Crystal & Method & Remark & Result \\
\hline
P6422 TaSi2(0001) on Pm-3m SrTl(111) & ML-r²SCAN+rVV10 & this method failed a lab check & work of interfacial separation 1.95 J/m^2 \\
interface of KTa$_{0.25}$Nb$_{0.75}$O$_3$ with PbHfO$_3$, strained to SrZrO$_3$ (001) & an ML model of a dielectric-dependent hybrid with spin–orbit coupling & this method failed a lab check & barrier height for electrons going from KTa$_{0.25}$Nb$_{0.75}$O$_3$ to PbHfO$_3$ 1.05 eV \\